Cu$_3$MoTe$_4$ (P-43m), $\mathrm{V_{Mo}}$ by ML-r2SCAN+rVV10 with HSE06 band edges (remark: further charges may be stable) -> (1+/0) level relative to the valence band maximum 0.25 eV
Fr2Sc2O(PO4)2 (P-1), (001) surface, from the bulk band edges by ML-HSE06 -> ionization potential 6.36 eV
K$_2$MgBr$_4$ (Pbam) by ML-r2SCAN+rVV10 -> predicted E$_{gap}$ 4.54 eV
Cs$_2$H$_6$TeO$_6$Cl$_2$ (P2$_1$/c) by ML-r²SCAN -> formation enthalpy -1.34 eV atom⁻¹